Compound  Method  Remark  Schottky barrier Φ$_n$ [eV]
V$_3$Ir on top of α-Ga$_2$O$_3$(0001)  ML-r2SCAN with HSE06 band edges  this method failed a lab check  0.34
V2B3 on BP(001)  ML-r2SCAN with HSE06 band edges  this method failed a lab check  1.20
WRh$_3$ on top of Ga$_2$AsSb(001)  ML-r2SCAN with HSE06 band edges  this method failed a lab check  0.22
V2C on InAlP2(110)  ML-r2SCAN with HSE06 band edges  this method failed a lab check  0.93
ScRh$_3$ on top of BAs(001)  ML-r2SCAN with HSE06 band edges  this method failed a lab check  1.22
ReSi on β-Ga2O3(001)  ML-r2SCAN with HSE06 band edges  this method failed a lab check  0.28
YAu on top of O-terminated diamond(110)  ML-r2SCAN with HSE06 band edges  this method failed a lab check  3.77
ZrZn$_2$ on top of diamond(100)  ML-r2SCAN with HSE06 band edges  this method failed a lab check  4.03
ErPt$_2$ on top of CdS(0001)  ML-r2SCAN with HSE06 band edges  this method failed a lab check; 4f levels left out  -0.34
YSb on top of Si(110), with Be segregated at the interface  ML-r2SCAN with HSE06 band edges  this method failed a lab check  0.57
Gd on top of 4H-SiC(000$\bar{1}$)  ML-r2SCAN with HSE06 band edges  this method failed a lab check; 4f levels left out  2.27
Ni$_2$P on top of O-terminated diamond(100)  ML-r2SCAN with HSE06 band edges  this method failed a lab check  3.01
Ag3In on 6H-SiC(000-1)  ML-r2SCAN with HSE06 band edges  this method failed a lab check  2.53
FePt$_3$ on top of 4H-SiC(0001)  ML-r2SCAN with HSE06 band edges  this method failed a lab check  1.93
Nb$_3$Ga on top of GaN(10$\bar{1}$0)  ML-r2SCAN with HSE06 band edges  this method failed a lab check  0.88
YB$_{12}$ on top of ZnO(000$\bar{1}$)  ML-r2SCAN with HSE06 band edges  this method failed a lab check  -0.05
VNi2 on Ga2AsP(001)  ML-r2SCAN with HSE06 band edges  this method failed a lab check  1.07
V4As3 on Ge(111)  ML-r2SCAN with HSE06 band edges  this method failed a lab check  0.65
PdGe on top of GaN(000$\bar{1}$)  ML-r2SCAN with HSE06 band edges  this method failed a lab check  1.33
PtIn2 on Ge(111)  ML-r2SCAN with HSE06 band edges  this method failed a lab check  0.71
VPd2 on InAs(110)  ML-r2SCAN with HSE06 band edges  this method failed a lab check  -0.39
CaAg on top of AlP(110)  ML-r2SCAN with HSE06 band edges  this method failed a lab check  0.53
PdCu$_3$ on top of BeTe(001)  ML-r2SCAN with HSE06 band edges  this method failed a lab check  1.93
Ni$_3$Sb on top of GaSb(100)  ML-r2SCAN with HSE06 band edges  this method failed a lab check  0.39
PtZn on AlSb(001)  ML-r2SCAN with HSE06 band edges  this method failed a lab check  0.92
HfCo$_2$ on top of β-Ga$_2$O$_3$(100)  ML-r2SCAN with HSE06 band edges  this method failed a lab check  0.15
Zr$_2$Cu on top of H-terminated diamond(110)  ML-r2SCAN with HSE06 band edges  this method failed a lab check  4.63
Y3Au2 on In2AsP(110)  ML-r2SCAN with HSE06 band edges  this method failed a lab check  -0.16
PtSb on top of β-Ga$_2$O$_3$(001)  ML-r2SCAN with HSE06 band edges  this method failed a lab check  1.20
V$_2$AlC on top of CdS(000$\bar{1}$)  ML-r2SCAN with HSE06 band edges  this method failed a lab check  0.25
ScSe on top of ZnS(001)  ML-r2SCAN with HSE06 band edges  this method failed a lab check  0.96